Surrogate-model predictions

With estimated r2SCAN+rVV10, we obtain for I4/mmm Sr2TiO4(110) on I41/a AgTcO4(101) an interfacial work of separation of 1.13 J/m². Calculations on 1T'-MoTe2(001) on a zirconium monosulfide (001) substrate with estimated r2SCAN+rVV10 yield an interfacial work of separation of 0.46 J/m². With estimated r2SCAN+rVV10, we obtain for vanadium diboride (10-11) on an aluminum(111) substrate an interfacial work of separation of 2.43 J/m². Calculations on TbMg(110) on a hafnium nitride (100) substrate with estimated r2SCAN+rVV10 yield an interfacial work of separation of 2.01 J/m². Calculations on niobium-germanium(100) on a Nb3Al2C(100) substrate with estimated r2SCAN+rVV10 yield an interfacial work of separation of 4.49 J/m². With estimated r2SCAN+rVV10, we obtain for Nb5N6(0001) on a CoSn(0001) substrate an interfacial work of separation of 2.99 J/m². With estimated r2SCAN+rVV10, we obtain for Ag3Sn(021) on a silver aluminate (11-20) substrate (remark: this method failed a lab check: work of separation) an interfacial work of separation of 1 J/m². With estimated r2SCAN+rVV10, we obtain for hafnium digermanide (010) on an indium(III) selenide (10-10) substrate (remark: this method failed a lab check: work of separation) an interfacial work of separation of 1.34 J/m². With estimated r2SCAN+rVV10, we obtain for a lithium(110) coating on Ta-ended ditantalum nitride (10−11) (ε-Fe2N structure) (remark: this method has passed no lab check, and failed one on pairs that react) an interfacial work of separation of 2.55 J/m². With estimated r2SCAN+rVV10, we obtain for SrNbO3(010) on a tantalum diboride (0001) substrate an interfacial work of separation of 3.03 J/m². Calculations on a barium(110) coating on magnesium gallate (001) (spinel structure) with estimated r2SCAN+rVV10 (remark: this method failed a lab check: a work of adhesion's change between two substrates) yield an interfacial work of separation of 1.17 J/m². With estimated r2SCAN+rVV10, we obtain for TiAlN2(110) [rock salt (100)] on a LiPd(0001) substrate an interfacial work of separation of 2.39 J/m². With estimated r2SCAN+rVV10, we obtain for trinickel boride (001) on a V3Sn(100) substrate an interfacial work of separation of 4.68 J/m². With estimated r2SCAN+rVV10, we obtain for Fm-3m LuS(100) on P63/mmc Ta3AlC2(0001) an interfacial work of separation of 2.39 J/m². Calculations on rhodium(100) on a ruthenium diphosphide (101) substrate with estimated r2SCAN+rVV10 (remark: this method failed a lab check: work of separation) yield an interfacial work of separation of 4.18 J/m². Calculations on CoPt(101) on an AlInAs2(100) [zincblende (110)] substrate with estimated r2SCAN+rVV10 (remark: this method failed a lab check: work of separation) yield an interfacial work of separation of 2.11 J/m².